Note: every value here is a machine-learned estimate of the named method's result; none was calculated or measured. Some random noise has been added.

The ML-predicted r2SCAN work of adhesion (energy per area to part the interface into relaxed surfaces, leaving the impurity where the energy is lower) for B-type pentoxide-type Ta2O5 (111) coated with In (101), with an amount of Mn equivalent to 1.30 ML at the boundary (remark: not checked against measurements) is about 0.90 J m-2.
Question: For Pt (111)/rutile-type IrO2 (110) with 3.8 atoms of F per square nanometre between film and substrate (remark: this method has passed no lab check, and failed one on pairs that react), what is the relaxed work of separation in ML-predicted r2SCAN+rVV10? Answer: 1.4 J m-2.
Going by ML-predicted r2SCAN+rVV10, the impurity-modified work of separation for TaN-ended ε-Fe2N-type Ta2N (10-11) coated with W (110), with Ti at a dose of 2.1e14 cm^-2 at the boundary (remark: this method has passed no lab check, and failed one on pairs that react) should be about 4.06 J m-2.
Property: relaxed separation energy per unit area; system: a layer of Au (111) on a substrate of rhombohedral oxyfluoride-type YOF (0001) with 2.0 atoms of F per square nanometre sandwiched between them (remark: not checked against measurements); ML-predicted r2SCAN value: 0.25 J m-2.
The ML-predicted r2SCAN+rVV10 prediction for the work of adhesion (energy per area to part the interface into relaxed surfaces, leaving the impurity where the energy is lower) of rock salt-type MgO (001) covered first with F at a dose of 1.4e15 cm^-2 and then with Y (0001) (remark: this method failed a lab check: a work of adhesion's change between two substrates) is 0.77 J m-2.
Using ML-predicted r2SCAN, we find that the relaxed adhesion energy (work per area to split the interface, minimized over which surface keeps the impurity) for aluminium diboride-type MgB2 (10-11) coated with Cu (111), with an amount of Cl equivalent to 1/4 ML at the boundary (remark: not checked against measurements) is 0.1 J m-2.
The ML-predicted r2SCAN+rVV10 data give the impurity-modified work of separation for Bi (0001) on MoN-ended δ-MoN-type MoN (11-20) with 7.2 C atoms per square nanometre trapped beneath the film (remark: this method has passed no lab check, and failed one on pairs that react) as about 0.7 J m-2.
Method: ML-predicted r2SCAN; property: relaxed separation work; structure: the Au (111)/rutile-type SnO2 (101) junction incorporating 1.8 Si atoms per square nanometre (remark: not checked against measurements); value: 0.21 J m-2.
At the ML-predicted r2SCAN level, the work of separation (relaxed, with the impurity staying on whichever surface gives the lower energy) for the interface between Au (001) and scheelite-type CaWO4 (001) containing B at a coverage of 2/3 ML (remark: not checked against measurements) is about 0.2 J m-2.
